Properties predicted by machine learning for possibly hypothetical materials (not simulated directly):

When Ti–Zr–La–O glass (12.9 at.% Ti, 12.6 at.% Zr, 9.4 at.% La and 65.1 at.% O) is calculated with ML-r2SCAN+rVV10 (remark: a learned potential made the glass), the Young's modulus is 112 GPa.

When CoSiB glass (atomic ratio Co:Si:B = 48:21:31) is calculated with ML-r2SCAN (remark: a learned potential made the glass; the modulus is about 15% above a fully relaxed glass's), the Young's modulus is 211 GPa.

When amorphous Zn46Al27W17Ga10 oxide is calculated with ML-r2SCAN+rVV10 (remark: a learned potential made the glass), the Young's modulus is 84 GPa.

We ran ML-r2SCAN+rVV10 on SnGeTeSe glass (atomic ratio Sn:Ge:Te:Se = 29:21:42:8) (remark: a learned potential made the glass) and found that its Young's modulus is 27.0 GPa.

When Sn–Ga–Ba–O glass (25.7 at.% Sn, 6.1 at.% Ga, 3.9 at.% Ba and 64.3 at.% O) is calculated with ML-r2SCAN+rVV10 (remark: a learned potential made the glass), the Young's modulus is 110 GPa.

We ran ML-r2SCAN+rVV10 on amorphous As19Ge10Se71 (remark: a learned potential made the glass) and found that its Young's modulus is 13.5 GPa.

When Si–Sr–O–N glass (26.3 at.% Si, 16.1 at.% Sr, 35.7 at.% O and 21.9 at.% N) is calculated with ML-r2SCAN+rVV10 (remark: a learned potential made the glass), the Young's modulus is 89 GPa.

We ran ML-r2SCAN+rVV10 on Al–Si–Ti–B–O glass (12 at.% Al, 12 at.% Si, 6.5 at.% Ti, 5.8 at.% B and 63.7 at.% O) (remark: a learned potential made the glass) and found that its Young's modulus is 78 GPa.

When Hf–Y–Zr–O–N glass (26.5 at.% Hf, 7.5 at.% Y, 5.5 at.% Zr, 30.2 at.% O and 30.2 at.% N) is calculated with ML-r2SCAN+rVV10 (remark: a learned potential made the glass), the Young's modulus is 148 GPa.

When amorphous Nb62Ta19Ti19 oxide is calculated with ML-r2SCAN+rVV10 (remark: a learned potential made the glass), the Young's modulus is 78 GPa.

When amorphous Si61La30Pd9 oxide is calculated with ML-r2SCAN+rVV10 (remark: a learned potential made the glass), the Young's modulus is 70 GPa.

When WTa glass (atomic ratio W:Ta = 62:38) is calculated with ML-r2SCAN (remark: a learned potential made the glass; the modulus is about 15% above a fully relaxed glass's), the Young's modulus is 194 GPa.